Estimated by a model fitted to DFT

the Ba2ZnAs2(010)/RbCl(110) interface was studied in ML-predicted r2SCAN+rVV10, where its work of separation W_sep equals 0.4 J/m^2. Within ML-predicted r2SCAN+rVV10, the Li2O(110)/CuZn(110) interface (remark: this method failed a lab check: a work of adhesion's change between two substrates) is found to have a work of separation W_sep of 1.1 J/m^2. Within ML-predicted r2SCAN+rVV10, the RbLaS2(10-14)/Cu2HgSiTe4(001) interface is found to have a work of separation W_sep of 0.6 J/m^2. Within ML-predicted r2SCAN+rVV10, the Cu2GeSe3(010)/AgInTe2(001) interface is found to have a work of separation W_sep of 0.5 J/m^2.